Estimates, from a fitted model

Columns: ML-estimated electron work function [eV]; ML-estimated Young's modulus [GPa]; ML-estimated isotropic shear modulus [GPa]; ML-estimated volume per atom [Å³]
Sr0.25La0.75B6 | 2.5 310 130 10.30
fluorine | 6.5 9 3.5 15.15
Ni4C | 5.0 190 73 9.87
C3Cu5N3O7W | 5.4 40 16 13.60
SiCo3Cu3O8 | 5.7 130 47 10.75
ZrS1.53Se0.47 | 5.3 62 26 23.2
HoAlGaSbAs2 | 4.4 80 34 24.2
V0.7Se0.3 | 4.0 170 65 14.71
GaSiBr (R-3m) | 4.9 42 17 24.8
La0.15Sr0.85B6 | 2.8 280 120 10.57
AlH5CI3N2 | 4.9 14 5.8 20.1
LaGa0.3B5.79 | 2.9 310 130 10.52
Ce0.9La0.1 | 2.9 34 13 33.6
FeIn | 4.0 110 42 17.48
Mo0.98As0.02 | 4.5 320 120 15.50
LiMnP | 3.6 90 37 16.19
TlBiP6Pd6S22 | 5.3 30 12 22.8
KLuTe2 | 4.3 47 19 34.1
MoTm2 | 3.2 80 32 24.1
K3LaS8SnYb2 | 4.1 55 21 26.2
Ga3Te2S | 5.0 45 18 26.8
SrCaGaGeN | 2.8 100 40 21.6
DyAl3C3 (P63/mmc) | 3.0 290 130 12.47
Si6Rh | 4.8 160 61 16.28